Throughout this document, values are a machine-learned model's estimates of what the named functional would produce, not calculations or measurements. Some random noise has been added.

In ML-HSE06, the defect-pair binding energy associated with the Cl_i defect directly beside interstitial Ag in silicon (remark: all defects neutral) is 1.0 eV.
For germanium containing an interstitial Cu atom attached to a vacancy decorated with three Se on adjacent substitutional sites (remark: all defects neutral), the ML-HSE06 interstitial trapping energy is 2.2 eV.
The predicted binding energy (separated minus paired, all defects neutral) for a pair of adjacent defects in germanium comprising a substitutional Ga atom and an extra C atom between lattice sites, using ML-HSE06, is 0.8 eV.
With exchange and correlation described by ML-HSE06, the binding energy (neutral pair relative to its separate neutral parts, positive if bound) for Br substituting for Si and Pt at a site normally held by Si on neighbouring sites in silicon is about 2.41 eV.
The interstitial trapping energy (energy before capture minus energy after, neutral charge states throughout) that ML-HSE06 assigns to the complex formed when one Cu atom in an interstitial position joins a vacancy whose nearest neighbours include three Sn in Si (Fd-3m) is 2.4 eV.
We consider the nearest-neighbour pair of Fe occupying one Ge site and substitutional Ga on the Ge site in SiGe, ordered as zinc blende (the real alloy is random) (remark: all defects neutral), for which the ML-HSE06 pair binding energy is about 0.3 eV.
With exchange and correlation described by ML-HSE06, the neutral-interstitial binding energy for an extra Mo atom between lattice sites held at a dopant-vacancy complex of composition SnV in Si (Fd-3m) is about 2.3 eV.
For the pair binding energy of a complex of the Pt_i defect and a single Cu interstitial at nearest-neighbour separation in Ge (Fd-3m) (remark: all defects neutral), ML-HSE06 yields 1.1 eV.
For a system consisting of Si (Fd-3m) containing one Ni atom in an interstitial position and Li substituting for Si as nearest neighbours, the ML-HSE06 neutral-pair binding energy is 2.3 eV.
The ML-HSE06 functional places the binding energy of the added interstitial for the complex formed when the Au_i defect joins a single Ga4V defect in Ge (remark: all defects neutral) at 4.7 eV.
The entry for an interstitial O atom trapped by a complex of one vacancy and two C on adjoining lattice sites in Si (remark: all defects neutral) records the ML-HSE06 binding energy of the added interstitial as 2.62 eV.
ML-HSE06 defect-defect binding energy for the 1NN complex of a substitutional La atom with Mo at an interstitial site in Si (remark: all defects neutral): 2.3 eV.
